Al<sub>2</sub>Co<sub>7</sub>Ga<sub>5</sub>Mg<sub>2</sub>Y (space group R-3m)
functional: ML-DFT-r2SCAN
Drude plasma frequency: 2.40 eV

AgCu<sub>5</sub>Zn<sub>2</sub> (space group Amm2), neutral silver vacancy defect, Ag-rich
functional: ML-DFT-r2SCAN
formation energy E<sub>f</sub>: 0.71 eV